Q: What does ML-r2SCAN and r2SCAN+rVV10 give for MgCdS2 (space group Pmn21)?
A: The electronic permittivity is 4.55.

Q: What does ML-r2SCAN+U and HSE06 give for potassium calcium iron fluoride (KCaFeF₆) (space group P3̄1c)?
A: The electronic permittivity is 1.97.

Task: estimate the ML-r2SCAN meta-GGA result for Na6Al2GaRh3Se12 (space group C2/m).
Answer: electronic permittivity by r2SCAN 8.3

Task: estimate the ML-HSE06 hybrid DFT result for K₉V₃TeSe₉O₂ (space group R3m).
Answer: electronic permittivity 3.96

Task: estimate the ML-HSE06 hybrid DFT result for LiCo₂TeO₆ (space group P1).
Answer: electronic permittivity 4.71

Q: What does ML-r2SCAN meta-GGA give for Li2PrNdTe4 (space group P2/m)?
A: The electronic permittivity is 7.77.

Task: estimate the ML-r2SCAN meta-GGA result for bismuth scandium oxide (BiScO₃) (space group R3̄).
Answer: electronic permittivity 4.73

Q: What does ML-r2SCAN meta-GGA give for calcium strontium aluminum carbide (Ca₄SrAl₁₀C₁₀) (space group P3₂21)?
A: The electronic permittivity by r2SCAN is 7.99.

Task: estimate the ML-r2SCAN meta-GGA result for CaNbSbO6 (space group P-31c).
Answer: electronic permittivity by r2SCAN 3.88

Task: estimate the ML-r2SCANh result for TlMg₁₁Se₄S₈ (space group P1).
Answer: electronic permittivity 4.42

Task: estimate the ML-r2SCAN and r2SCAN+rVV10 result for CsScP₂Se₆ (space group P2₁2₁2₁).
Answer: electronic permittivity 5.44

Task: estimate the ML-HSE06 hybrid DFT result for Co(VO)₂(SiO₄)₂ (space group P2₁/c).
Answer: electronic permittivity 3.81

Q: What does ML-HSE06 hybrid DFT give for RbLi(NO₃)₂ (space group P2₁)?
A: The electronic permittivity is 2.10.

Task: estimate the ML-HSE06 hybrid DFT result for Na2HgCd2Te4 (space group Fmm2).
Answer: electronic permittivity 6.74

Task: estimate the ML-r2SCAN+U and HSE06 result for CaNi₃(P₂O₇)₂ (space group P2₁/c).
Answer: electronic permittivity 2.94

Q: What does ML-r2SCANh give for cesium gallium selenide (CsGaSe₂) (space group I4̄2d)?
A: The electronic permittivity is 4.63.